Neural-network predictions for known or invented materials (not calculations).

## InGaP (75% In)/germanium, pseudomorphic on Sn(001)
ML-HSE06 + SOC results
remark: this method failed a lab check
electron barrier from the first layer into the second: -0.3 eV

## indium arsenide/Hg₀.₁₂₅Zn₀.₃₁₂₅Mg₀.₅₆₂₅Se, pseudomorphic on InP(001)
ML-HSE06 + SOC results
remark: this method failed a lab check
electron barrier from the first layer into the second: 0.7 eV